Properties predicted by machine learning for possibly hypothetical materials:

With ML-r²SCAN+rVV10, we obtain for the (11$\bar{2}$0) facet of Be$_4$AlHC$_2$O [P6$_3$mc] an ionization potential (IP) of 4.54 eV. With ML-DFT (r2SCAN), we obtain for the (211) surface of BaSe2S [P-421m] an ionization potential (IP) of 4.82 eV. With ML-DFT (r2SCAN), we obtain for the (11$\bar{1}$) facet of indium orthotantalate [P2/c] an ionization potential (IP) of 7.29 eV. With ML-r²SCAN+rVV10, we obtain for the (100) surface of Cd2SiTe4 [P-42m] an ionization potential (IP) of 5.35 eV.